Estimated by a model fitted to DFT

Calculations on the arsenic–vacancy pair moving on the tungsten sublattice in cubic tungsten (W) (space group Im-3m) (bcc) with estimated r2SCAN yield a migration barrier of 2.14 eV. Calculations on nitrogen diffusing interstitially in monoclinic zirconia (ZrO2) (space group P2_1/c) (monoclinic, net charge +5) with ML-estimated HSE06 yield a migration barrier of 1.66 eV. Calculations on nickel diffusing interstitially in rhombohedral lithium tantalate (LiTaO3) (space group R3c) (rhombohedral, singly positive) with ML-HSE06 yield a migration barrier of 1.18 eV. With surrogate r2SCAN, we obtain for the manganese–vacancy pair moving on the silicon sublattice in hexagonal silicon carbide (SiC) (space group P6_3mc) (4H, doubly positive) a migration barrier of 5.16 eV. With estimated HSE06, we obtain for Cr migration by the interstitial mechanism in SnO (space group P4/nmm) (tetragonal, charge 0) a migration barrier of 0.89 eV. Calculations on Te migration by the interstitial mechanism in Cu2O (space group Pn-3m) (cuprite, charge +2) with estimated HSE06 yield a migration barrier of 0.91 eV. Calculations on the oxygen–vacancy pair moving on the carbon sublattice in cubic carbon (C) (space group Fd-3m) (diamond-cubic, doubly negative) with estimated HSE06 yield a migration barrier of 6.4 eV. With estimated r2SCAN, we obtain for copper diffusing interstitially in monoclinic HZO (HfZrO4) (space group Pc) (ordered ferroelectric, net charge 0) a migration barrier of 1.23 eV. Calculations on zirconium diffusing interstitially in hexagonal gallium nitride (GaN) (space group P6_3mc) (wurtzite, net charge +4) with ML-r2SCAN yield a migration barrier of 1.68 eV. Calculations on Ag migration by the interstitial mechanism in HfO2 (space group Pca21) (polar orthorhombic, charge -1) with estimated HSE06 yield a migration barrier of 1.11 eV. Calculations on palladium diffusing interstitially in cubic calcium fluoride (CaF2) (space group Fm-3m) (fluorite-type, doubly positive) with ML-predicted r2SCAN yield a migration barrier of 2.1 eV. With ML-r2SCAN, we obtain for antimony diffusing interstitially in tetragonal titanium dioxide (TiO2) (space group I4_1/amd) (anatase, singly negative) a migration barrier of 1 eV.